At the ML-HSE level, K5Rb2Ag3S5 [I-42m] shows a predicted least direct gap of 2.95 eV.